Machine-learning estimates for materials that may not exist (not first-principles results)

C36H42Cr (C2), temperature: 300 by ML-r²SCAN+rVV10 -> mean κ_lat at 300 K with no phonon–isotope scattering (r2SCAN phonon BTE) 1.34 W m-1 K-1
Ta2Se/1L-GeS junction by ML-r²SCAN+rVV10 with HSE06 band edges (remark: this method failed a lab check) -> Schottky barrier height for electrons 0.81 eV